Calculated results with some random noise added

approximate HSE06 run on monoclinic HfO2 (space group P21/c), Ba_Hf-Sc_Hf pair finished: association energy for Ba_Hf(-2) + Sc_Hf(-1) → Ba_Hf–Sc_Hf(-3) = 0.24 eV
approximate HSE06 run on monoclinic ZrO2, extra F atom between lattice sites directly beside substitutional Nb on the Zr site (remark: Nb_Zr–F_i can rearrange into a lower defect; F_i can rearrange into a lower defect) finished: equilibrium binding energy at the conduction band's bottom = 0.08 eV
approximate HSE06 run on InGaZnO4 (space group P2/m), complex of Al on the Zn site and Si replacing a Ga atom, an ordered alloy finished: binding energy evaluated at the conduction band's bottom = -0.13 eV
approximate HSE06 run on wurtzite GaN, As on N's site next to interstitial F (remark: As_N–F_i can rearrange into a lower defect; F_i can rearrange into a lower defect) finished: defect-pair binding energy for As_N(0) + F_i(-1) → As_N–F_i(-1) = -0.49 eV
approximate HSE06 run on α-Al2O3, substitutional Ge on the Al site adjacent to Ti on the Al sublattice finished: charge-neutral pair binding energy = 0.35 eV
approximate HSE06 run on α-quartz SiO2, Ga_Si-Na_i complex finished: binding energy (attraction positive) for Ga_Si(-1) + Na_i(+1) → Ga_Si–Na_i(0) = 1.36 eV